Estimated by a model fitted to DFT

aluminum(100) on zirconium trialuminide (001) by surrogate r2SCAN+rVV10 → ideal work of separation 2.9 J/m²